monoclinic Cr6NaS8SbSe3 in Pc, No. 7, 300 K | ML-r2SCAN | isotope-pure lattice thermal conductivity (LTC) 2.58 W/m-K
trigonal SrMg2As2 (0001) deposited on rhombohedral Ba2NF (01-12), coincidence cell 2 | ML-r2SCAN+rVV10 (remark: this method failed a lab check) | W_sep 0.84 J/m2
potassium niobate/BiSc0.25Lu0.75O3 heterostructure, coherently strained to (001)-oriented KNbO3 | an ML model of a dielectric-dependent hybrid with spin–orbit coupling (remark: this method failed a lab check) | conduction band offset (BiSc0.25Lu0.75O3 relative to KNbO3) 1.65 eV
tetragonal Li2MgSiTe4 in I-4, No. 82, Li_i diffusion, ion charge: 2, path: the easiest | ML-HSE06 on a learned potential's paths | Em 0.35 eV
1L molybdenum disulfide with a Hf0.7B0.3O1.59N0.18 overlayer | ML-r2SCAN with hybrid band edges (remark: a learned potential made the glass; this method failed a lab check) | CBO (Hf0.7B0.3O1.59N0.18 relative to MoS2) 2.25 eV
KTa0.5Sb0.5O3/yttrium scandate heterostructure, coherently strained to (001)-oriented SrTiO3 | an ML model of a dielectric-dependent hybrid with spin–orbit coupling (remark: this method failed a lab check) | conduction band offset (YScO3 relative to KTa0.5Sb0.5O3) 1.91 eV
monoclinic AlSe4SrY in P2_1/m, No. 11 | ML-r2SCAN+rVV10 (remark: without LO-TO splitting) | top zone-centre optical mode 403 1/cm
tetragonal InLiMg2Se4 in I-42m, No. 121, antisite Mg on the In sublattice (MgIn) | ML-r2SCAN with HSE06 band edges (remark: further charges may be stable) | (0/1−) CTL above the VBM 0.81 eV
orthorhombic Ag5Lu2S6Se4Y3 in Cccm, No. 66 | ML-r2SCAN | static relative permittivity 16.8
a-Y7Ge13Te65Se15 | ML-r2SCAN+rVV10 (remark: a learned potential made the glass) | tensile modulus 20.5 GPa
orthorhombic Al4HO8Re in Cmcm, No. 63 | ML-r2SCAN | rigidity modulus 116 GPa
ZrTi2Pd2 in P4/mbm | ML-r2SCAN | E_form -0.45 eV/atom
monoclinic Ca6Ge3Hg in C2/m, No. 12 | ML-r2SCAN+rVV10 | bulk modulus 39.4 GPa
platinum dialuminide deposited on aluminum antimonide (001) | ML-r2SCAN with HSE06 band edges (remark: this method failed a lab check) | n-type Schottky barrier height 0.94 eV
FeSi in P21/c, Si and Fe on each other's sites, charge: 0 | ML-r2SCAN | site-exchange energy for two neighboring atoms 2.67 eV
FrF4 in P21/c | ML-HSE06 | predicted band gap 3.88 eV